Rough figures, taken from calculations and perturbed at random

Task: estimate the approximate HSE06 result for Ta on the Hf sublattice next to substitutional Sc on the Hf site in HfO2 (space group Pca21) (remark: some electrons of Sc_Hf–Ta_Hf(-4) may be the host's own; some electrons of Ta_Hf(-3) may be the host's own).
Answer: binding energy (positive if they attract) (Sc_Hf(-1) + Ta_Hf(-3) → Sc_Hf–Ta_Hf(-4)) -0.27 eV

Q: What does approximate HSE06 give for a complex of a H atom at an interstitial site and a H interstitial in alpha-Al2O3 (space group R-3c)?
A: The defect-pair binding energy for H_i(-1) + H_i(+1) → H_i–H_i(0) is 2.66 eV.

Q: What does approximate HSE06 give for a complex of a Te_As substitution and Zn replacing a Ga atom in In0.5Ga0.5As, with In and Ga in alternate (001) planes (the real alloy is mostly random)?
A: The binding energy of the complex formed via Te_As(+1) + Zn_Ga(-1) → Te_As–Zn_Ga(0) is 0.46 eV.

Q: What does approximate HSE06 give for Zr on Si's site next to interstitial F in α-quartz SiO2 (remark: Zr_Si–F_i can rearrange into a lower defect; F_i can rearrange into a lower defect)?
A: The equilibrium binding energy at mid-gap is 1.1 eV.

Task: estimate the approximate HSE06 result for the 1NN complex of substitutional Mg on the Al site with the F_O substitutional defect in rhombohedral perovskite LaAlO3.
Answer: binding energy with the Fermi level at the conduction band's bottom 0.3 eV

Q: What does approximate HSE06 give for a vacancy left by a missing C atom and the P-on-C substitution on neighbouring sites in 4H-SiC (space group P63mc)?
A: The binding energy (positive if they attract) (P_C(+1) + v_C(+1) → P_C–v_C(+2)) is -0.2 eV.

Q: What does approximate r2SCAN give for vacancy-assisted Zr on Ga sites (with V_Ga) carrying total charge -2 in wurtzite GaN?
A: The activation energy for migration (in all three dimensions) is 2.75 eV.

Task: estimate the approximate r2SCAN result for Ti_int^+2 in rock-salt MgO (unpaired electrons: 2) (remark: In r2SCAN a form with the displaced host atom further from the guest, or the host further rearranged, lies up to 0.2 eV below the lowest compact form).
Answer: migration enthalpy (in all three dimensions) 0.94 eV